| formula | symmetry | system | theory | remark | E(+/0) - E_VBM [eV] |
|---|---|---|---|---|---|
| O4SnSr2 | Cmce | substitutional Sb impurity at the Sn site (Sb_Sn) | ML-r2SCAN with HSE06 band edges | further charges may be stable | 4.2 |
| Al5C3N | P63/mmc | substitutional O impurity at the N site (O_N) | ML-r2SCAN with HSE06 band edges | further charges may be stable | 2.4 |
| HfO8Ti3 | P-1 | substitutional Ta impurity at the Hf site (Ta_Hf) | ML-HSE06 | further charges may be stable | 3.5 |
| PSeSi | P21/c | H at an interstitial site (H_i) | ML-r2SCAN+rVV10 with HSE06 band edges | further charges may be stable | 1.3 |
| pyrite-type N2Si | - | substitutional O impurity at the N site (O_N) | ML-HSE06 | further charges may be stable | 1.7 |
| roterbärite (BiCuPdSe3) | - | Bi-on-Pd antisite defect (Bi_Pd) | ML-HSE06 | further charges may be stable | 0.6 |
| Cd4S3Se | Pmn21 | substitutional Mg impurity at the Se site (Mg_Se) | ML-HSE06 | further charges may be stable | 1.8 |
| Ge2Mg2PSb3 | C2 | Ge monovacancy (V_Ge) | ML-HSE06 | further charges may be stable | 0.1 |